Estimates from a network trained on simulations for real and hypothetical materials (not calculations):

According to an ML model of the study of a defect (r²SCAN, against HSE06's band edges), S_i in TiO2 in Pbca, #61 (remark: further charges may be stable) has a defect formation energy E_f (E_F at midgap, most favorable chemical potentials) of 0.9 eV.
According to ML-r²SCAN+rVV10, Cs6Np3I4Br8Cl6 in C2/m has an electron effective mass m* of 19 m_0.
According to ML-r²SCAN with HSE06's shift, amorphous Ti86Si14 oxide (remark: a learned potential made the glass; this method failed a lab check) has a predicted optical band gap E_g from the Tauc plot of 4.1 eV.
At the ML-r²SCAN+rVV10 with HSE06 band edges level, cubic MgSe2(100) covered by orthorhombic Sr2Sn(100) shows a VBO (Sr2Sn relative to MgSe2) of 1.5 eV.
According to ML-DFT (r2SCAN), Ca24ZnRhAu12 in P-6c2, #188 has an ω_p of 2.1 eV.
According to ML-DFT (r2SCAN), Ca4SbPO in I4mm, #107 (T = 300 K) has an isotope-pure lattice thermal conductivity (LTC) of 3.0 W/mK.
According to ML-r²SCAN+U+rVV10, FeBWO6 in Fd-3m has a predicted energy band gap of 2.3 eV.
According to ML-DFT (r2SCAN), Nb4RhC4 in I4/m has a K_0 of 257 GPa.